Estimates, from a fitted model

For each compound: ML-estimated specific resistance [μΩ cm]; ML-estimated bulk modulus [GPa]; ML-estimated Debye temperature [K]
Bi2SSc3: 63 70 247
TaO0.6Cl0.4: 116 100 248
AuB2Cu5: 20.3 160 312
Sn3V5: 238 120 344
I4mm AlNdSi3: 38.3 80 372
ScPb3: 34.7 52 126
YSb10Os2: 215 90 263
CdFeGeMn: 179 90 284